Machine-learning estimates for materials that may not exist (not simulated directly).

crystal; symmetry; system; theory; remark; result
Ta3Cu2(110); No. 70; -; ML-r²SCAN; -; E_vac − EF 4.52 eV
Sr3Bi2O10; P31c; -; ML-r²SCAN; -; electron effective mass 0.82 m₀
Sr2TbB3Se6O2(112); No. 72; -; ML-r²SCAN; 4f levels left out; VBM depth below vacuum 5.42 eV
monoclinic Ni3Sn4(001)/monoclinic NdSe2(100) stack; -; -; ML-r2SCAN+rVV10; this method failed a lab check; W_sep 0.88 J/m^2
Be2GaO2(LaO3); No. 74; -; ML-r²SCAN; -; static k value 23.2
amorphous Co71Y19B10 oxide; -; -; ML-r2SCAN+rVV10; a learned potential made the glass; mass per unit volume 5.25 g/cc
cubic SrO(100)/trigonal HfS2(0001) stack; -; -; ML-r2SCAN+rVV10; this method failed a lab check; W_sep 0.43 J/m^2
monolayer SnS2/Mg(0001) interface; -; -; ML-r2SCAN+rVV10; -; work of adhesion W_adh for rigid separation 7.94 J/m^2
La2HfN3; No. 71; -; ML-r²SCAN; -; predicted electronic band gap 0.00 eV
Al2P2Se3S5; No. 8; -; ML-HSE06+D3; -; predicted electronic band gap 2.44 eV
GaSe(0001) (P-6m2) covered by cubic Na2Te(111); -; -; ML-r2SCAN+rVV10 with HSE06 band edges; -; VBO (Na2Te − GaSe) 0.88 eV
non-crystalline iron-cobalt-tantalum (55 at.% Fe, 34 at.% Co and 11 at.% Ta); -; -; ML-r²SCAN; a learned potential made the glass; mass per unit volume 9.57 g/cc
LaPtGaSn2; No. 129; Pt_Ga + Ga_Pt antisite pair, charge: 0; ML-r²SCAN; -; close anti-site pair energy 0.84 eV
CrSi on InAlAs2(110); -; -; ML-r2SCAN with HSE06 band edges; this method failed a lab check; barrier height ΦBn 0.43 eV
GaSb/Hg0.3125Mg0.6875S0.5Te0.5 heterostructure, (001) orientation, at the in-plane lattice constant of GaAs; -; -; ML-HSE06+SOC; this method failed a lab check; CBO (Hg0.3125Mg0.6875S0.5Te0.5 − GaSb) -0.31 eV
Hf4CuSi4–ZnSe(001) interface; -; -; ML-r2SCAN with HSE06 band edges; this method failed a lab check; barrier height ΦBn 0.97 eV